Formula; Functional; Result
RbF(100) on top of BeS(110); ML-r2SCAN+rVV10 with HSE06 band edges; valence-band edge of RbF above that of BeS -0.43 eV
F-43m CdSe(110) on P63/mmc SrIn2P2(10-10); ML-r2SCAN+rVV10 with HSE06 band edges; valence-band edge of CdSe above that of SrIn₂P₂ -1.94 eV
P63/mmc AgAlO2(11-20) on P63/mmc WSe2(0001); ML-r2SCAN+rVV10 with HSE06 band edges; valence-band edge of AgAlO₂ above that of WSe₂ -0.80 eV
I4/mmm Ba2ZrO4(001) on Fm-3m PbSe(100); ML-r2SCAN+rVV10 with HSE06 band edges; valence-band edge of Ba₂ZrO₄ above that of PbSe -2.19 eV
CaAl₄O₇(110) on top of CuAlSe₂(101); ML-r2SCAN+rVV10 with HSE06 band edges; valence-band edge of CaAl₄O₇ above that of CuAlSe₂ -2.92 eV
Ca₂V₂O₇(101) on top of Te(101̄0); ML-r2SCAN+rVV10 with HSE06 band edges; valence-band edge of Ca₂V₂O₇ above that of Te -3.10 eV
ZrSe₃(001) on top of Ba₂TiSi₂O₈(100); ML-r2SCAN+rVV10 with HSE06 band edges; valence-band edge of ZrSe₃ above that of Ba₂TiSi₂O₈ 2.49 eV
hexagonal CdSe(101̄0) on top of LaNbO₄(010); ML-r2SCAN+rVV10 with HSE06 band edges; valence-band edge of CdSe above that of LaNbO₄ 2.37 eV
Fm-3m NaCl(100) on F-43m GaN(110); ML-r2SCAN+rVV10 with HSE06 band edges; valence-band edge of NaCl above that of GaN -2.27 eV
ZnF₂(100) on top of TiPtSn(110); ML-r2SCAN+rVV10 with HSE06 band edges; valence-band edge of ZnF₂ above that of TiPtSn -4.57 eV
LaGaO₃(001) on top of Ca₃AsN(100); ML-r2SCAN+rVV10 with HSE06 band edges; valence-band edge of LaGaO₃ above that of Ca₃AsN -4.10 eV
Pb₂ZrTiO₆(110) [perovskite (100)] on top of AlGaAs₂(001) [zincblende (100)], coincidence cell 2; ML-r2SCAN+rVV10 with HSE06 band edges; valence-band edge of Pb₂ZrTiO₆ above that of AlGaAs₂ -1.54 eV
RuAl₂(111) on top of InSb(100), coincidence cell 2; ML-r2SCAN+rVV10 with HSE06 band edges; valence-band edge of RuAl₂ above that of InSb 0.52 eV
Pnma Sb2S3(100) on I4/mcm Ba3SiO5(110), fit 2; ML-r2SCAN+rVV10 with HSE06 band edges; valence-band edge of Sb₂S₃ above that of Ba₃SiO₅ 0.78 eV
K₂PdCl₄(111) on top of ZnAs(010); ML-r2SCAN+rVV10 with HSE06 band edges; valence-band edge of K₂PdCl₄ above that of ZnAs -2.36 eV
GaAs(110) on top of TiNiSn(110); ML-r2SCAN+rVV10 with HSE06 band edges; valence-band edge of GaAs above that of TiNiSn -0.28 eV
F-43m SiC(110) on P42/nmc ZrO2(001); ML-r2SCAN+rVV10 with HSE06 band edges; valence-band edge of SiC above that of ZrO₂ 2.74 eV
AlInN₂(010) [wurtzite (10-10)] on top of NbBO₄(110), coincidence cell 2; ML-r2SCAN+rVV10 with HSE06 band edges; valence-band edge of AlInN₂ above that of NbBO₄ 2.35 eV
Ga₂Te₅(121) on top of SnO₂(100); ML-r2SCAN+rVV10 with HSE06 band edges; valence-band edge of Ga₂Te₅ above that of SnO₂ 2.98 eV
PbSe(100) on top of Ba₂TiO₄(010); ML-r2SCAN+rVV10 with HSE06 band edges; valence-band edge of PbSe above that of Ba₂TiO₄ 2.32 eV
GeS(100) on top of CaMg₂Bi₂(0001); ML-r2SCAN+rVV10 with HSE06 band edges; valence-band edge of GeS above that of CaMg₂Bi₂ -1.58 eV
ZrSe₂(0001) on top of RbCl(100), coincidence cell 2; ML-r2SCAN+rVV10 with HSE06 band edges; valence-band edge of ZrSe₂ above that of RbCl 1.19 eV
V₂MoO₈(010) on top of TiO₂(100) [P4₂/mnm]; ML-r2SCAN+rVV10 with HSE06 band edges; valence-band edge of V₂MoO₈ above that of TiO₂ 0.19 eV
CuAlS₂(110) on top of AlF₃(011̄2); ML-r2SCAN+rVV10 with HSE06 band edges; valence-band edge of CuAlS₂ above that of AlF₃ 6.26 eV
Mg₂Si(111) on top of Ga₂AsP(001) [zincblende (100)]; ML-r2SCAN+rVV10 with HSE06 band edges; valence-band edge of Mg₂Si above that of Ga₂AsP 0.11 eV
BAs(110) on top of MgAl₂C₂(0001), coincidence cell 2; ML-r2SCAN+rVV10 with HSE06 band edges; valence-band edge of BAs above that of MgAl₂C₂ -0.19 eV
Si₃Ge(110) [diamond structure (100)] on top of Si(100); ML-r2SCAN+rVV10 with HSE06 band edges; valence-band edge of Si₃Ge above that of Si 0.12 eV
cubic CdS(110) on top of Ca₃SnO(110); ML-r2SCAN+rVV10 with HSE06 band edges; valence-band edge of CdS above that of Ca₃SnO -2.53 eV
perovskite CaSnO₃(001) on top of ZnAl₂Te₄(100); ML-r2SCAN+rVV10 with HSE06 band edges; valence-band edge of CaSnO₃ above that of ZnAl₂Te₄ -2.31 eV
ZrS₂(0001) on top of Na₃Sb(0001); ML-r2SCAN+rVV10 with HSE06 band edges; valence-band edge of ZrS₂ above that of Na₃Sb -1.26 eV
CaSe(100) on top of inverse perovskite Ba₃SiO(100); ML-r2SCAN+rVV10 with HSE06 band edges; valence-band edge of CaSe above that of Ba₃SiO -2.65 eV
SiC(110) [F4̄3m] on top of Sr₂ZnN₂(001); ML-r2SCAN+rVV10 with HSE06 band edges; valence-band edge of SiC above that of Sr₂ZnN₂ -1.04 eV